Estimated by a model fitted to DFT

With ML-r2SCAN+rVV10, we obtain for Ni3C(10-14) (R-3c) deposited on TiIr3(110) (Pm-3m) an ideal work of separation of 4.95 J m⁻².
Calculations on V3B2(100) (P4/mbm) deposited on AgCl(110) (Fm-3m) with ML-r2SCAN+rVV10 (remark: this method failed a lab check: work of separation) yield an ideal work of separation of 2.68 J m⁻².
Calculations on YPt3(110) (Pm-3m) deposited on Pt2Si(112) (I4/mmm) with ML-r2SCAN+rVV10 yield an ideal work of separation of 4.34 J m⁻².
With ML-r2SCAN+rVV10, we obtain for P4/mmm TaRu(110) on Fm-3m Rh(111) an ideal work of separation of 5.81 J m⁻².
Calculations on TaSb2(001) (C2/m) deposited on CuGaS2(110) (I-42d) with ML-r2SCAN+rVV10 (remark: this method failed a lab check: work of separation) yield an ideal work of separation of 2.14 J m⁻².
With ML-r2SCAN+rVV10, we obtain for NiAl(111) (Pm-3m) deposited on MgMoO4(010) (C2/m) (remark: this method failed a lab check: work of separation) an ideal work of separation of 0.7 J m⁻².
With ML-r2SCAN+rVV10, we obtain for WN(10-10) (P-6m2) deposited on CdS(110) (F-43m) (remark: this method failed a lab check: work of separation) an ideal work of separation of 0.4 J m⁻².
With ML-r2SCAN+rVV10, we obtain for Pm-3m Ba3SnO(111) on R-3m Sb2Te3(0001) (remark: this method failed a lab check: work of separation) an ideal work of separation of 1.16 J m⁻².
Calculations on R-3m PtCoO2(0001) on Pm-3m TiIr3(111) with ML-r2SCAN+rVV10 yield an ideal work of separation of 6.41 J m⁻².
With ML-r2SCAN+rVV10, we obtain for CoPt(101) (P4/mmm) deposited on Sc5Si3(10-10) (P63/mcm) an ideal work of separation of 4.13 J m⁻².
Calculations on Ti5Te4(100) (I4/m) deposited on ThN(100) (Fm-3m) with ML-r2SCAN+rVV10 yield an ideal work of separation of 0.77 J m⁻².
Calculations on Nb2AlC(0001) (P63/mmc) deposited on NbN(100) (Fm-3m) with ML-r2SCAN+rVV10 yield an ideal work of separation of 3.47 J m⁻².
Calculations on Li(110) (Im-3m) deposited on HfSi(001) (Pnma) with ML-r2SCAN+rVV10 yield an ideal work of separation of 1.97 J m⁻².
Calculations on TiNiSn(100) (F-43m) deposited on NaBr(100) (Fm-3m) with ML-r2SCAN+rVV10 yield an ideal work of separation of 0.8 J m⁻².
Calculations on Ag(100) (Fm-3m) deposited on Sc2C(01-11) (P-3m1) with ML-r2SCAN+rVV10 yield an ideal work of separation of 1.88 J m⁻².
With ML-r2SCAN+rVV10, we obtain for LaP(100) (Fm-3m) deposited on Sb2Se3(100) (Pnma) an ideal work of separation of 0.44 J m⁻².
With ML-r2SCAN+rVV10, we obtain for WP2(010) (Cmc21) deposited on RbBr(100) (Fm-3m) (remark: this method failed a lab check: work of separation) an ideal work of separation of 0.28 J m⁻².
With ML-r2SCAN+rVV10, we obtain for Pt2Si3(10-10) (P63/mmc) deposited on SrTiO3(100) (Pm-3m) (remark: this method failed a lab check: work of separation) an ideal work of separation of 1.47 J m⁻².
With ML-r2SCAN+rVV10, we obtain for I4/mmm Ba4Sb2O(001) on Pbca HfO2(010) an ideal work of separation of 0.99 J m⁻².
With ML-r2SCAN+rVV10, we obtain for Fd-3m Ge(100) on I-42d MgGeAs2(001) an ideal work of separation of 1.45 J m⁻².
With ML-r2SCAN+rVV10, we obtain for Co2FeAl(110) (Fm-3m) deposited on Ga2Se3(010) (Cc) (remark: this method failed a lab check: work of separation) an ideal work of separation of 1.56 J m⁻².
Calculations on BaAg5(0001) (P6/mmm) deposited on MgBe2N2(0001) (P-3m1) with ML-r2SCAN+rVV10 (remark: this method failed a lab check: work of separation) yield an ideal work of separation of 0.93 J m⁻².
With ML-r2SCAN+rVV10, we obtain for P4/mmm CoPt(100) on P-3m1 BaMg2As2(10-11) (remark: this method failed a lab check: work of separation) an ideal work of separation of 1.94 J m⁻².
Calculations on CuS2(100) (Pa-3) deposited on LiF(100) (Fm-3m) with ML-r2SCAN+rVV10 (remark: this method failed a lab check: work of separation) yield an ideal work of separation of 0.26 J m⁻².
With ML-r2SCAN+rVV10, we obtain for BaS(100) (Fm-3m) deposited on BaTe(100) (Fm-3m) an ideal work of separation of 0.34 J m⁻².
Calculations on Au(110) (Fm-3m) deposited on MnIr(110) (P4/mmm) with ML-r2SCAN+rVV10 yield an ideal work of separation of 3.26 J m⁻².
With ML-r2SCAN+rVV10, we obtain for SrMg(100) (Pm-3m) deposited on RuSb2(101) (Pnnm) (remark: this method failed a lab check: work of separation) an ideal work of separation of 2.14 J m⁻².
Calculations on Pt2Te3(0001) (R-3m) deposited on Mo2C(101) (Pbcn) with ML-r2SCAN+rVV10 yield an ideal work of separation of 2.02 J m⁻².
Calculations on Pnma GdAlO3(100) on F-43m BN(110) with ML-r2SCAN+rVV10 yield an ideal work of separation of 2.04 J m⁻².
With ML-r2SCAN+rVV10, we obtain for Rb2TeCl6(100) (Fm-3m) deposited on OsAl2(001) (I4/mmm) an ideal work of separation of 0.39 J m⁻².
With ML-r2SCAN+rVV10, we obtain for P6222 TaGe2(0001) on Fm-3m NiSi2(111) an ideal work of separation of 2.35 J m⁻².
With ML-r2SCAN+rVV10, we obtain for AlInN2(100) (Pmc21) [wurtzite (11-20)] deposited on CsF(110) (Fm-3m) an ideal work of separation of 0.86 J m⁻².